Properties predicted by machine learning for materials that may not exist (not simulated directly).

With ML-r2SCAN shifted to the HSE06 gap, we obtain for NaPr₃Ge₄O₁₃ [P1̄, no. 2] an ideal solar cell efficiency for a 0.5 μm thick absorber with direct absorption only of 0.0 %.